Crystal; Symmetry; Functional; Longitudinal sound velocity [km/s]
Ba3TaAs2O9; Cm; ML-r2SCAN+U; 4.5
La2In5Ge; Pbam; ML-r²SCAN; 3.6
Sr4AgGa3; P4/mmm, No. 123; ML-r²SCAN; 3.5
Hf2NiZnIn2; P-6m2, No. 187; ML-r²SCAN; 4.4
BaSrCuN2; R-3m, No. 166; ML-r²SCAN; 4.3
Sc2Si3; C2/m, No. 12; ML-r²SCAN; 7.5
Cs3Sb; Pm-3n, No. 223; ML-r²SCAN; 2.2
Mn5Rh; C2/m; ML-r²SCAN; 5.0
Ba8NiPt7Si8; R3; ML-r²SCAN; 3.8
Na12Cr4Fe3NiS16; P422, No. 89; ML-r²SCAN; 4.8
Y2Pd3GaZn4; Amm2, No. 38; ML-r²SCAN; 4.2
MgIn2CuPt6Rh3; C2/m, No. 12; ML-r²SCAN; 4.5
Ca4V4O11; Pm, No. 6; ML-r2SCAN+U; 8.1
Ca3Mg4Ga5Pt6; I-4m2; ML-r²SCAN; 4.0
La2IrCuMg4; Amm2, No. 38; ML-r²SCAN; 4.0
GaYAu; P4/nmm, No. 129; ML-r²SCAN; 3.9